Estimates for ideal, clean interfaces

{"formula": "P6/mmm YSi2(10-10)/Pm-3m AuZn(110) interface", "xc": "estimated r²SCAN+rVV10", "work of separation [J/m²]": 2.02}
{"formula": "Pnma Ca3SiO(110) on P212121 BaSiO3(001)", "xc": "estimated r²SCAN+rVV10", "work of separation [J/m²]": 0.71}
{"formula": "Pm-3m LuMg(100)/Pna2_1 MgSiN2(100) interface", "xc": "estimated r²SCAN+rVV10", "remark": "this method failed a lab check: work of separation", "work of separation [J/m²]": 2.43}
{"formula": "I41/amd Mo2N(001) on Pnnm CuSe2(101)", "xc": "estimated r²SCAN+rVV10", "work of separation [J/m²]": 2.54}
{"formula": "Cmcm ZrSi2(010)/Cmcm CaAg(111) interface", "xc": "estimated r²SCAN+rVV10", "work of separation [J/m²]": 2.14}
{"formula": "Pnma Ru2Si(001) on I4/mmm La2O2Te(102)", "xc": "estimated r²SCAN+rVV10", "remark": "this method failed a lab check: work of separation", "work of separation [J/m²]": 1.2}
{"formula": "Pm-3m PrMg(111)/P-3m1 MgCl2(0001) interface", "xc": "estimated r²SCAN+rVV10", "remark": "this method failed a lab check: work of separation", "work of separation [J/m²]": 0.23}
{"formula": "film of Zn(0001) on fluorite-type SrF2(111)", "xc": "estimated r²SCAN+rVV10", "remark": "this method failed a lab check: a work of adhesion's change between two substrates", "work of separation [J/m²]": 0.32}
{"formula": "R-3c GaF3(01-12)/R-3m RbErO2(10-14) interface", "xc": "estimated r²SCAN+rVV10", "work of separation [J/m²]": 0.72}
{"formula": "P-6m2 WC(10-11)/Fm-3m PtIn2(110) interface", "xc": "estimated r²SCAN+rVV10", "work of separation [J/m²]": 2.67}
{"formula": "P6/mmm VB2(10-12)/Cmcm SnSe(111) interface", "xc": "estimated r²SCAN+rVV10", "remark": "this method failed a lab check: work of separation", "work of separation [J/m²]": 2.36}
{"formula": "P6_3/mcm Mn5Ge3(10-10)/Fd-3m LuRh2(110) interface", "xc": "estimated r²SCAN+rVV10", "work of separation [J/m²]": 3.72}
{"formula": "P4_2/mnm V8N(100)/Pa-3 PdAs2(100) interface", "xc": "estimated r²SCAN+rVV10", "work of separation [J/m²]": 3.65}
{"formula": "film of RuAl(110) on N-terminated δ-MoN-type MoN(11−20)", "xc": "estimated r²SCAN+rVV10", "remark": "this method has passed no lab check, and failed one on pairs that react", "work of separation [J/m²]": 2.65}
{"formula": "film of Li(110) on orthorhombic perovskite-type LaInO3(001)", "xc": "estimated r²SCAN+rVV10", "remark": "this method failed a lab check: a work of adhesion's change between two substrates", "work of separation [J/m²]": 2.81}
{"formula": "Pnma Pt2Ge3(100) on Imma BaPbO3(110)", "xc": "estimated r²SCAN+rVV10", "remark": "this method failed a lab check: work of separation", "work of separation [J/m²]": 2.25}
{"formula": "Pnma PdSi(011)/Pnma IrSi(011) interface", "xc": "estimated r²SCAN+rVV10", "work of separation [J/m²]": 3.64}
{"formula": "P6_3/mmc Ta2GaC(0001)/I-42m V3S(101) interface", "xc": "estimated r²SCAN+rVV10", "work of separation [J/m²]": 4.29}
{"formula": "Fd-3m Si(111)/Cmcm InVO4(010) interface", "xc": "estimated r²SCAN+rVV10", "work of separation [J/m²]": 2.27}
{"formula": "P6_3/mmc Zr(0001)/Pm-3m HoRh(110) interface", "xc": "estimated r²SCAN+rVV10", "work of separation [J/m²]": 3.25}
{"formula": "P-31c Ti3O(0001)/Pm-3m LuMg(100) interface", "xc": "estimated r²SCAN+rVV10", "work of separation [J/m²]": 3.19}
{"formula": "Pnma Sr2Sn(001) on R-3m NaInSe2(10-14)", "xc": "estimated r²SCAN+rVV10", "work of separation [J/m²]": 0.86}
{"formula": "film of Os(0001) on ilmenite-type ZnTiO3(0001)", "xc": "estimated r²SCAN+rVV10", "remark": "this method failed a lab check: a work of adhesion's change between two substrates", "work of separation [J/m²]": 1.29}
{"formula": "film of Ru(0001) on fluorite-type PbF2(111)", "xc": "estimated r²SCAN+rVV10", "remark": "this method failed a lab check: a work of adhesion's change between two substrates", "work of separation [J/m²]": 1.03}
{"formula": "P6_3/mmc Ti2GaC(10-10)/Fm-3m PbSe(110) interface", "xc": "estimated r²SCAN+rVV10", "remark": "this method failed a lab check: work of separation", "work of separation [J/m²]": 1.16}
{"formula": "Ce(111) on TaN-ended TaN(10−11) (tungsten carbide structure)", "xc": "estimated r²SCAN+rVV10", "remark": "this method has passed no lab check, and failed one on pairs that react", "work of separation [J/m²]": 3.5}
{"formula": "I4_1/amd Sn(101)/I4/mcm V5Si3(110) interface", "xc": "estimated r²SCAN+rVV10", "work of separation [J/m²]": 2.82}
{"formula": "P4/nmm AgLaOS(001)/C2/c Ba2ZnO3(001) interface", "xc": "estimated r²SCAN+rVV10", "work of separation [J/m²]": 1.1}
{"formula": "P6422 TaSi2(10-10) on Pbam Y4C5(010)", "xc": "estimated r²SCAN+rVV10", "work of separation [J/m²]": 3.65}
{"formula": "Pnma Pt2Ge3(100)/P4_2/mnm GeO2(110) interface", "xc": "estimated r²SCAN+rVV10", "remark": "this method failed a lab check: work of separation", "work of separation [J/m²]": 1.27}
{"formula": "P6_3/mmc Nb2AlC(0001)/F-43m SiC(110) interface", "xc": "estimated r²SCAN+rVV10", "remark": "this method failed a lab check: work of separation", "work of separation [J/m²]": 4.38}
{"formula": "Pnma Pd3B(001)/Pnma YCrO3(001) interface", "xc": "estimated r²SCAN+rVV10", "remark": "this method failed a lab check: work of separation", "work of separation [J/m²]": 2.05}